Estimates for ideal, clean interfaces

At the surrogate r²SCAN+rVV10 level, Fm-3m Ni(100) on I41/a CaZnF4(101) (remark: this method failed a lab check: work of separation) shows an interfacial work of separation of 1.14 J m⁻². According to surrogate r²SCAN+rVV10, Cmcm ZrSi(111) on P63mc GaN(10-10) (remark: this method failed a lab check: work of separation) has an interfacial work of separation of 2.09 J m⁻². According to surrogate r²SCAN+rVV10, the Pm3̄n V₃Ge(110)/F4̄3m InSb(110) interface (remark: this method failed a lab check: work of separation) has an interfacial work of separation of 2.93 J m⁻². According to surrogate r²SCAN+rVV10, the Pm3̄m TiRu(110)/P2₁3 CoSi(100) interface has an interfacial work of separation of 4.59 J m⁻². According to surrogate r²SCAN+rVV10, the Im3̄m Nb(111)/I4̄2d CaGeN₂(110) interface (remark: this method failed a lab check: work of separation) has an interfacial work of separation of 3.14 J m⁻². At the surrogate r²SCAN+rVV10 level, the P4₂/mnm RuO₂(110)/P6₃/mmc Ti₂AlC(0001) interface shows an interfacial work of separation of 5.6 J m⁻². At the surrogate r²SCAN+rVV10 level, the Fm3̄m Rh₂P(111)/P6̄m2 WN(0001) interface shows an interfacial work of separation of 4.07 J m⁻². At the surrogate r²SCAN+rVV10 level, the Pnma BaBr₂(001)/R3̄ ZnPtF₆(011̄2) interface shows an interfacial work of separation of 0.37 J m⁻². According to surrogate r²SCAN+rVV10, CuZn(110) in contact with MoO₂(100) (tugarinovite structure) (remark: this method has passed no lab check, and failed one on pairs that react) has an interfacial work of separation of 1.39 J m⁻². According to surrogate r²SCAN+rVV10, the P3̄m1 ZrTe₂(0001)/P3̄m1 Mg₃Sb₂(0001) interface (remark: this method failed a lab check: work of separation) has an interfacial work of separation of 0.56 J m⁻². At the surrogate r²SCAN+rVV10 level, the P3̄m1 MgCl₂(0001)/Fm3̄m SrO(100) interface shows an interfacial work of separation of 0.25 J m⁻². According to surrogate r²SCAN+rVV10, Ag(001) in contact with HfO₂(001) (baddeleyite structure) (remark: this method failed a lab check: a work of adhesion's change between two substrates) has an interfacial work of separation of 0.83 J m⁻². According to surrogate r²SCAN+rVV10, Ga(010) on YSi(111) (CrB structure) (remark: this method has passed no lab check, and failed one on pairs that react) has an interfacial work of separation of 1.76 J m⁻². According to surrogate r²SCAN+rVV10, the P4/mbm Nb₃Si₂(111)/Imm2 Cu₂SnTe₃(121) interface has an interfacial work of separation of 2.75 J m⁻². According to surrogate r²SCAN+rVV10, the Fm3̄m Al(111)/P3₁21 GaAsO₄(011̄2) interface (remark: this method failed a lab check: work of separation) has an interfacial work of separation of 1.6 J m⁻². At the surrogate r²SCAN+rVV10 level, the P6₃/mmc Dy(101̄0)/P4₂/mnm TiO₂(100) interface (remark: this method failed a lab check: work of separation) shows an interfacial work of separation of 2.66 J m⁻².